Estimated by a model fitted to DFT

Task: estimate the ML-predicted r2SCAN+rVV10 result for Immm Nb3B4(001) on Cmcm VB(010).
Answer: work of separation 4.94 J m-2

Task: estimate the ML-predicted r2SCAN+rVV10 result for SrCaSn (100) on a BaTe (100) substrate.
Answer: work of separation 0.76 J m-2

Q: What does ML-predicted r2SCAN+rVV10 give for SnTe (110) on a KLaS2 (10-14) substrate?
A: The work of separation is 0.45 J m-2.

Q: What does ML-predicted r2SCAN+rVV10 give for Cr2O3 (0001) on a SiO2 (101) [P4_12_12] substrate?
A: The work of separation is 2.44 J m-2.

Q: What does ML-predicted r2SCAN+rVV10 give for Fm-3m ScB12(100) on Pna21 ZnGeN2(010) (remark: this method failed a lab check: work of separation)?
A: The work of separation is 3.53 J m-2.

Q: What does ML-predicted r2SCAN+rVV10 give for WC (10-10) on a TbMg (100) substrate?
A: The work of separation is 3.9 J m-2.

Q: What does ML-predicted r2SCAN+rVV10 give for SrCaGe (100) on a BaTe2 (100) substrate?
A: The work of separation is 1.43 J m-2.

Q: What does ML-predicted r2SCAN+rVV10 give for ZrC (100) on a SrGa2Te4 (110) substrate (remark: this method failed a lab check: work of separation)?
A: The work of separation is 0.68 J m-2.

Q: What does ML-predicted r2SCAN+rVV10 give for CoGe (110) on a Pt (111) substrate?
A: The work of separation is 3.86 J m-2.

Task: estimate the ML-predicted r2SCAN+rVV10 result for Rh (111) on an YCrO3 (110) substrate (remark: this method failed a lab check: work of separation).
Answer: work of separation 1.57 J m-2

Q: What does ML-predicted r2SCAN+rVV10 give for CoSi (110) on a K2Pt (110) substrate (remark: this method failed a lab check: work of separation)?
A: The work of separation is 1.6 J m-2.

Q: What does ML-predicted r2SCAN+rVV10 give for fcc Co (100) on a Tc (0001) substrate?
A: The work of separation is 5.18 J m-2.